formula  space group  system  method  remark  result
InGaZnO₄(11-20)/GaP(110) heterojunction  -  -  ML-r2SCAN+rVV10 with HSE06 band edges  -  valence band offset (InGaZnO₄ relative to GaP) -2.1 eV
ZrNiSe3  Ama2  -  ML-r2SCAN+rVV10  -  plasma frequency 1.4 eV
P63mc CuI(10-10) on F-43m AlAs(110)  -  -  ML-r2SCAN+rVV10  this method failed a lab check  interfacial work of separation 0.5 J/m^2
Hf₅Si₃/Si(001) interface, with interfacial Pt  -  -  ML-DFT-r2SCAN  -  interface energy 0.5 J/m^2
Al₀.₇₅In₀.₂₅P/Ga₀.₆₂₅In₀.₃₇₅P heterostructure on a (001) Zn₀.₂₅Mg₀.₇₅S substrate  -  -  ML-HSE06 + SOC  this method failed a lab check  conduction band offset (In₀.₃₇₅Ga₀.₆₂₅P relative to In₀.₂₅Al₀.₇₅P) 0.3 eV
amorphous SiO2/HfO2 with an oxide layer of 50% B and 50% Tc  -  -  ML-DFT-r2SCAN  a learned potential made the glass; this method failed a lab check; the HfO2 is largely crystalline  threshold voltage shift -0.25 V
AlSb₀.₆₈₇₅As₀.₃₁₂₅/In₀.₅Al₀.₅As₀.₅Sb₀.₅ heterostructure on a (001) InAs substrate  -  -  ML-HSE06 + SOC  this method failed a lab check  valence band offset (AlAs₀.₃₁₂₅Sb₀.₆₈₇₅ relative to In₀.₅Al₀.₅As₀.₅Sb₀.₅) 0.0 eV
BaSrOI₂  C2/m  -  ML-r2SCANh  without LO-TO splitting  top zone-centre optical mode 425 cm-1
As2S3  P31  -  ML-r2SCAN+rVV10  -  mh 1.5 m_0
β-Al1.5In0.25Ga0.25O3/β-AlIn0.5Ga0.5O3 on β-Al1.25In0.25Ga0.5O3(−201)  -  -  an ML model of a dielectric-dependent hybrid + SOC  this method failed a lab check  conduction band offset (β-AlIn₀.₅Ga₀.₅O₃ relative to β-Al₁.₅In₀.₂₅Ga₀.₂₅O₃) -0.7 eV
a-(SiO₂)₀.₈₁₇(Al₂O₃)₀.₁₆(Y₂O₃)₀.₀₂₄  -  -  ML-DFT-r2SCAN  a learned potential made the glass  estimated band gap including tail states 4.8 eV
Cs₂Mo₃O₁₂  P2₁/c  Cl at the O position (Cl_O)  ML-DFT-HSE06  further charges may be stable  E(+1/0) - E_VBM 2.4 eV
Ge solute in hcp Co at 600 K  -  -  ML-DFT-r2SCAN  -  ΔG_seg at grain boundaries -0.3 eV
SrHfO₃/Ca₀.₅Ba₀.₅SnO₃ heterostructure on a (001) SrHf₀.₅Ti₀.₅O₃ substrate  -  -  an ML model of a dielectric-dependent hybrid + SOC  this method failed a lab check  conduction band offset (Ba₀.₅Ca₀.₅SnO₃ relative to SrHfO₃) -2.6 eV
Cr3Co3N  Fd-3m  neutral N vacancy, N-rich  ML-DFT-r2SCAN  -  formation energy 2.2 eV
Ti on 4H-SiC(000-1)  -  -  ML-r2SCAN with HSE06 band edges  this method failed a lab check  n-type SBH 0.7 eV
Hf₂H₂TeS₂  R-3m  -  ML-r2SCAN+rVV10  -  estimated E_gap 1.4 eV
Zr2Pd on In2AsP(001)  -  -  ML-r2SCAN with HSE06 band edges  this method failed a lab check  n-type SBH -0.1 eV
VMoSe3  P-3  -  ML-r2SCAN+rVV10  -  estimated E_gap 0.0 eV
LiHgTeI  Pna2₁  Ag interstitial (Agᵢ)  an ML model of the study of a defect (r2SCAN+rVV10, against HSE06's band edges)  further charges may be stable  E_f(defect) at EF = (EV + EC)/2 for the most favorable chemical potentials 0.7 eV
UY4  Imma  -  ML-DFT-r2SCAN  -  formation energy from the elements 0.1 eV/atom
Co₂B(211) deposited on BaMg₂As₂(0001)  -  -  ML-r2SCAN+rVV10 with HSE06 band edges  this method failed a lab check  n-type SBH 0.4 eV
Mn2C4O9  C2/c  -  ML-r2SCAN+U  -  effective mass of electrons 5 m_0
PtGe(101) deposited on CdF₂(110), lattice match 2  -  -  ML-r2SCAN+rVV10 with HSE06 band edges  this method failed a lab check  n-type SBH 0.9 eV
a-(SiO₂)₀.₇₆₈(Nb₂O₅)₀.₀₈₁(ZrO₂)₀.₁₅₁  -  -  ML-r2SCAN with HSE06's shift  a learned potential made the glass; this method failed a lab check  estimated Eg (Tauc) 4.9 eV
BaIr₄In₂Sn₄  I-42m  -  ML-DFT-r2SCAN  -  bulk modulus B 123 GPa
Y5Au4Hf  P4/mmm  -  ML-DFT-r2SCAN  -  plasma frequency 3.8 eV
a-(Y₂O₃)₀.₂₈₃(SiO₂)₀.₄₂₅(Al₂O₃)₀.₁₇₃(Ta₂O₅)₀.₁₁₈  -  -  ML-DFT-HSE06  a learned potential made the glass  estimated band gap including tail states 5.3 eV
NaCuCdS₂  P3m1  Pm at the Cd position (Pm_Cd), growth conditions most conducive to defect formation  ML-r2SCAN+rVV10 with HSE06 band edges  further charges may be stable  formation energy (EF = Eg/2) 1.2 eV
CaSnO₃/LaLuO₃ heterostructure on a (001) SrTiO₃ substrate  -  -  an ML model of a dielectric-dependent hybrid + SOC  this method failed a lab check  valence band offset (CaSnO₃ relative to LaLuO₃) -1.4 eV
Mg3MnS5  I4/mcm  -  ML-r2SCAN+rVV10  -  effective mass of electrons 2.0 m_0
Ba₃O(O₂)₂  I4/mmm  -  ML-DFT-r2SCAN  -  estimated E_gap 2.1 eV